Neural-network predictions for possibly hypothetical materials.

With ML-HSE06 + spin-orbit coupling, we obtain for In0.1875Al0.8125As0.1875Sb0.8125/In0.4375Al0.4375Ga0.125Sb on GaSb(001) an estimated energy gap of In0.1875Al0.8125As0.1875Sb0.8125 of 1.44 eV.
Calculations on the interface of In0.9375Ga0.0625P0.4375Sb0.5625 with In0.0625Al0.4375Ga0.5As0.375Sb0.625, pseudomorphic on In0.125Ga0.875Sb(001) with ML-HSE06 + spin-orbit coupling yield an estimated energy gap of In0.9375Ga0.0625P0.4375Sb0.5625 of 0.362 eV.
With ML-HSE06 + spin-orbit coupling, we obtain for GaAs0.1875Sb0.8125/InAs on InAs(001) an estimated energy gap of GaAs0.1875Sb0.8125 of 0.418 eV.
With ML-HSE06 + spin-orbit coupling, we obtain for the interface of In0.75Al0.1875Ga0.0625As0.75Sb0.25 with AlSb, pseudomorphic on In0.125Ga0.875As(001) an estimated energy gap of In0.75Al0.1875Ga0.0625As0.75Sb0.25 of 0.501 eV.
With ML-HSE06 + spin-orbit coupling, we obtain for the interface of In0.5625Ga0.4375As0.0625Sb0.9375 with In0.25Al0.375Ga0.375As0.1875Sb0.8125, pseudomorphic on AlP0.0625Sb0.9375(001) an estimated energy gap of In0.5625Ga0.4375As0.0625Sb0.9375 of 0.224 eV.
With ML-HSE06 + spin-orbit coupling, we obtain for the interface of Ge0.84375Si0.15625 with Ge0.6875Si0.3125, pseudomorphic on Ge(001) an estimated energy gap of Si0.15625Ge0.84375 of 0.82 eV.
Calculations on the interface of Zn0.5625Cd0.4375S0.5625Te0.4375 with In0.375Ga0.625As0.8125Sb0.1875, pseudomorphic on InP(001) with ML-HSE06 + spin-orbit coupling yield an estimated energy gap of Zn0.5625Cd0.4375S0.5625Te0.4375 of 1.66 eV.
Calculations on the interface of Ga0.875Al0.125Sb with AlSb0.875As0.125, pseudomorphic on AlAs0.25Sb0.75(001) with ML-HSE06 + spin-orbit coupling yield an estimated energy gap of Al0.125Ga0.875Sb of 0.77 eV.
With ML-HSE06 + spin-orbit coupling, we obtain for In0.4375Ga0.5625As0.8125P0.1875/Ge on GaAs(001) an estimated energy gap of In0.4375Ga0.5625As0.8125P0.1875 of 1.00 eV.
With ML-HSE06 + spin-orbit coupling, we obtain for the interface of In0.25Ga0.75As0.3125P0.6875 with GaP0.4375As0.5625, pseudomorphic on In0.3125Al0.6875P(001) an estimated energy gap of In0.25Ga0.75As0.3125P0.6875 of 1.83 eV.
With ML-HSE06 + spin-orbit coupling, we obtain for InP/Ge0.90625Sn0.09375 on In0.375Al0.625As(001) an estimated energy gap of InP of 1.40 eV.
Calculations on Al0.375Ga0.625Sb/In0.4375Al0.5625As0.4375P0.5625 on Cd0.0625Mg0.9375Se(110) with ML-HSE06 + spin-orbit coupling yield an estimated energy gap of Al0.375Ga0.625Sb of 0.77 eV.
With ML-HSE06 + spin-orbit coupling, we obtain for the interface of Ga0.5Al0.5As with AlAs, pseudomorphic on GaAs(110) an estimated energy gap of Al0.5Ga0.5As of 1.97 eV.
With ML-HSE06 + spin-orbit coupling, we obtain for the interface of Al0.375In0.625As with Al0.5Ga0.5As0.9375P0.0625, pseudomorphic on AlAs0.875Sb0.125(001) an estimated energy gap of In0.625Al0.375As of 1.20 eV.
Calculations on the interface of GaAs with In0.125Al0.875P0.9375Sb0.0625, pseudomorphic on GaAs(001) with ML-HSE06 + spin-orbit coupling yield an estimated energy gap of GaAs of 1.30 eV.
With ML-HSE06 + spin-orbit coupling, we obtain for Al0.0625Ga0.9375As0.1875Sb0.8125/Hg0.5625Cd0.4375Se0.9375Te0.0625 on GaSb(001) an estimated energy gap of Al0.0625Ga0.9375As0.1875Sb0.8125 of 0.456 eV.
With ML-HSE06 + spin-orbit coupling, we obtain for the interface of AlSb0.625As0.375 with GaP, pseudomorphic on InAs0.75Sb0.25(001) an estimated energy gap of AlAs0.375Sb0.625 of 1.16 eV.
Calculations on the interface of GaP0.6875As0.3125 with AlP0.5625As0.4375, pseudomorphic on AlP(001) with ML-HSE06 + spin-orbit coupling yield an estimated energy gap of GaAs0.3125P0.6875 of 2.02 eV.
Calculations on GaAs/Al0.5Ga0.5P on ZnS(001) with ML-HSE06 + spin-orbit coupling yield an estimated energy gap of GaAs of 1.37 eV.
With ML-HSE06 + spin-orbit coupling, we obtain for InP/In0.875Ga0.125As0.6875P0.3125 on AlP0.375Sb0.625(110) an estimated energy gap of InP of 1.34 eV.
With ML-HSE06 + spin-orbit coupling, we obtain for the interface of GaP0.6875As0.3125 with Ge0.5625Si0.4375, pseudomorphic on Si(001) an estimated energy gap of GaAs0.3125P0.6875 of 1.66 eV.
With ML-HSE06 + spin-orbit coupling, we obtain for the interface of In0.25Ga0.75As0.125Sb0.875 with Al0.375In0.625As, pseudomorphic on GaAs(001) an estimated energy gap of In0.25Ga0.75As0.125Sb0.875 of 0.336 eV.
Calculations on the interface of GaSb with Hg0.5625Cd0.4375Se0.9375Te0.0625, pseudomorphic on GaSb(110) with ML-HSE06 + spin-orbit coupling yield an estimated energy gap of GaSb of 0.57 eV.
With ML-HSE06 + spin-orbit coupling, we obtain for the interface of Si with ZnS, pseudomorphic on GaAs(001) an estimated energy gap of Si of 0.80 eV.
With ML-HSE06 + spin-orbit coupling, we obtain for Si0.8125Ge0.1875/Ge on Si0.375Ge0.625(001) an estimated energy gap of Si0.8125Ge0.1875 of 0.76 eV.
With ML-HSE06 + spin-orbit coupling, we obtain for In0.25Ga0.75Sb/InAs on ZnTe(110) an estimated energy gap of In0.25Ga0.75Sb of 0.412 eV.
Calculations on the interface of Ga0.5In0.5P with Zn0.4375Cd0.1875Mg0.375S, pseudomorphic on GaAs(001) with ML-HSE06 + spin-orbit coupling yield an estimated energy gap of In0.5Ga0.5P of 1.95 eV.
Calculations on ZnSe/In0.1875Ga0.8125As0.625Sb0.375 on Ge(110) with ML-HSE06 + spin-orbit coupling yield an estimated energy gap of ZnSe of 2.36 eV.
With ML-HSE06 + spin-orbit coupling, we obtain for the interface of Al0.6875Ga0.3125As0.25P0.625Sb0.125 with In0.1875Al0.125Ga0.6875P, pseudomorphic on In0.25Al0.75P(001) an estimated energy gap of Al0.6875Ga0.3125As0.25P0.625Sb0.125 of 1.74 eV.
Calculations on the interface of Al0.75In0.25As with Zn0.625Hg0.375Se, pseudomorphic on InP(110) with ML-HSE06 + spin-orbit coupling yield an estimated energy gap of In0.25Al0.75As of 1.75 eV.
With ML-HSE06 + spin-orbit coupling, we obtain for the interface of Cd0.75Zn0.25S with MgSe0.1875S0.8125, pseudomorphic on Zn0.25Cd0.75S(001) an estimated energy gap of Zn0.25Cd0.75S of 2.30 eV.
With ML-HSE06 + spin-orbit coupling, we obtain for In0.0625Al0.9375P/In0.125Al0.25Ga0.625P on Al0.5Ga0.5P(001) an estimated energy gap of In0.0625Al0.9375P of 2.18 eV.